Estimated by a model fitted to DFT

Compound, Space group, System, Functional, Remark, Result
cubic Y2O3, "Ia-3, #206", Sc_{Y}–Li_{i} pair, surrogate HSE06, -, "binding energy Eb (neutral defects, energy released on pairing) 0.47 eV"
Mo, -, diffusion of molybdenum-site iron via molybdenum vacancies, ML-estimated r2SCAN, -, migration barrier 1.39 eV
ceria (CeO2), -, P_{O}–Te_{O} pair, ML-HSE06, shallow levels aren't counted, (3+/5+) CTL above the VBM 1.7 eV
low quartz (SiO2), -, v_{Si}–F_{i} pair, estimated HSE06, -, "binding energy Eb (neutral defects, energy released on pairing) 2.23 eV"
ZrO2, P42/nmc, "K migration by the interstitial mechanism, tetragonal, charge +1", ML-predicted r2SCAN, -, migration barrier 1.49 eV
m-HfO2, -, Li_{Hf}–S_{O} pair, surrogate HSE06, -, "binding energy Eb (Li_{Hf}′′′ + S_{O}•• -> (Li_{Hf}-S_{O})′, energy released on pairing) 3.16 eV"
wurtzite BeO, "P63mc, #186", Li_{Be}–Na_{Be} pair, estimated HSE06, -, "binding energy Eb (Li_{Be}′ + Na_{Be}× -> (Li_{Be}-Na_{Be})′, energy released on pairing) 0.36 eV"
4H-SiC, P63mc, F on C's site next to Pt on Si's site, ML-HSE06, -, "binding energy Eb (F_{C}• + Pt_{Si}′′ -> (F_{C}-Pt_{Si})′, energy released on pairing) 3.22 eV"
θ-Al2O3, "C2/m, #12", "tantalum hopping between interstitial positions, +5 charge state", ML-estimated HSE06, -, migration barrier 2.38 eV
rutile GeO2, "P42/mnm, #136", In_{Ge}–H_{i} pair, estimated HSE06, shallow levels aren't counted, (0/+) CTL above the VBM 0.04 eV
In1 P1, -, "platinum hopping between interstitial positions, +2 charge state", ML-predicted r2SCAN, -, migration barrier 1.08 eV
hexagonal La2O3, -, Fe_{La}–H_{i} pair, surrogate HSE06, shallow levels aren't counted, (4−/2−) CTL above the VBM 4.95 eV
monoclinic Ga2O3, -, P_{O}–Ti_{Ga} pair, surrogate HSE06, shallow levels aren't counted, (4+/6+) CTL above the VBM 1.16 eV
HfZrO4, Pc, "Ge on Zr's site next to Y on Zr's site, an ordered alloy", ML-estimated HSE06, shallow levels aren't counted, (3−/−) CTL above the VBM 4.36 eV
diamond cubic Si, Fd-3m, "interstitial H next to interstitial vanadium (V, which isn't a vacancy)", ML-HSE06, shallow levels aren't counted, (0/+) CTL above the VBM 0.65 eV
β-Si3N4, "P63/m, #176", Be_{Si}–Li_{i} pair, estimated HSE06, -, "binding energy Eb (Be_{Si}′′ + Li_{i}• -> (Be_{Si}-Li_{i})′, energy released on pairing) 2.14 eV"